Properties predicted by machine learning for known or invented materials.

ML-r2SCAN gives Cl dissolved in Ta at 600 K a free energy of segregation to grain boundaries of -1.94 eV.
ML-DD-RSH-CAM predicts that As substituting for S (As(S)) in monoclinic Tb₃ONS₂ in #12 (remark: further charges may be stable; 4f levels left out) has a transition level above valence band (0/-1) of 1.75 eV.
ML-r2SCAN gives cubic TaSn₂ in #205 an estimated band gap of 0.00 eV.
ML-r2SCAN gives the crystalline Hf₃WC₄/a-HfO₂ interface, with 7 interfacial O atoms per nm² (remark: a learned potential made the glass) a unrelaxed work of separation of 2.87 J/m².
ML-r2SCAN predicts that a-SiO₂/YO_x/a-HfO₂ (10.9×10¹⁴ Y atoms/cm² in the interlayer) (remark: a learned potential made the glass; this method failed a lab check; the HfO2 is largely crystalline) has a threshold shift of -0.389 V.
ML-r2SCAN gives scheelite-type LiBiMo₂O₈ in #82 an electronic permittivity of 5.17.
ML-HSE06 gives C12H8CdN4O2 in P21/c an estimated band gap of 3.69 eV.
ML-r2SCAN+rVV10 gives the (01-11) surface of PbSn2PoBa2 in P3m1 a surface energy of 0.52 J/m2.
ML-r2SCAN predicts that the (112̄0) facet of rhombohedral BaCaMgTe₃ in #160 has an ionization potential of 4.85 eV.
ML-r2SCAN predicts that TiSi on a H-terminated diamond(110) substrate has an interface energy of 1.09 J/m².
ML-r2SCAN gives the Nb–Mo antisite pair in orthorhombic HfNb₂Mo in #71 (charge: 0) an energy to exchange two nearby atoms of 0.04 eV.
ML-r2SCAN+rVV10 gives CoAl(110) on Sn-ended Zr2SnC(0001) (211 MAX structure) (remark: this method failed a lab check) a work of separation of 2.80 J/m².
ML-r2SCAN with HSE06 band edges predicts that Ni substituting for Ga (Ni(Ga)) in tetragonal Ga₂GeSe in #122 (under the most favorable growth conditions for the defect) (remark: further charges may be stable) has a formation energy with Fermi level in mid gap of 2.18 eV.
ML-r2SCAN predicts that cubic BaLaSi₂Ni₂ in #204 has a mean linear thermal expansion at 300 K of 11.5 ppm/K.
ML-r2SCAN+rVV10 gives a-Te₀.₆₅Y₀.₂₂Ca₀.₁₃O₁.₇₆ (remark: a learned potential made the glass) a formation energy of -1.90 eV/atom.
ML-r2SCAN gives the (0001) facet of hexagonal Ba₃Mn₂Ge₆Pd₁₈Pb in #191 a work function of 3.40 eV.
ML-r2SCAN+rVV10 gives two-layer FrC₂F₃O₃ (remark: this method failed a lab check) a work of separation of 0.178 J/m².
ML-r2SCAN+rVV10 predicts that a-Ga₂₈Se₄₆Te₂₆ (remark: a learned potential made the glass) has a Young's modulus of 25.4 GPa.
ML-r2SCAN gives rhombohedral SrPd₄In₆ in #160 a shear modulus of 30.8 GPa.
ML-r2SCAN gives amorphous SiO₂/HfO₂ with a mixed-oxide dipole layer (75% Sn, 25% Gd) (remark: a learned potential made the glass; this method failed a lab check; the HfO2 is largely crystalline) a threshold shift of -0.120 V.
ML-r2SCAN predicts that the (10-10) surface of Cd4V6O12(O2) in R3m has a surface energy of 1.08 J/m2.
ML-r2SCAN gives tetragonal YAuGa₃ in #119 a bulk modulus of 96 GPa.
ML-r2SCAN+U predicts that AlGaCo6O12 in P4/mmm has an estimated band gap of 2.00 eV.
ML-r2SCAN+rVV10 predicts that a film of tetragonal VNi₃(001) on rhombohedral GeTe(112̄0) (remark: this method failed a lab check) has a work of separation of 2.95 J/m².
an ML model of a dielectric-dependent hybrid + SOC predicts that Ba0.5Sr0.5Zr0.25Hf0.75O3/NaSbO3 on SrTiO3(001) (remark: this method failed a lab check) has an electron barrier from the first layer into the second of -3.02 eV.
ML-r2SCAN+U predicts that Cu5Cr2O2(AsO4)4 in C2 has a hole mass of 10.0 m_e.
ML-HSE06 on a learned potential's paths gives interstitial vanadium diffusion in tetragonal Ba₂InVO₆ in #87 (ion charge: 2, path: the easiest) a migration barrier of 1.43 eV.
ML-r2SCAN predicts that monoclinic La₄Pd₂Au₅ in #10 has a bulk modulus of 77 GPa.
ML-r2SCAN gives a dilute solid solution of platinum in Rh a heat of solution from its element of -0.08 eV.
ML-r2SCAN predicts that the (211) facet of orthorhombic RbK₂PtO₂ in #58 (from the bulk band edges) has an ionization potential of 2.21 eV.
ML-r2SCAN+rVV10 predicts that tetragonal NaZnGaAs₂ in #115 has a shear modulus of 28.6 GPa.
ML-r2SCAN+rVV10 gives the (0001) facet of trigonal K₃Ga₂₄Pt₂Au₁₁ in #164 a work function of 1.85 eV.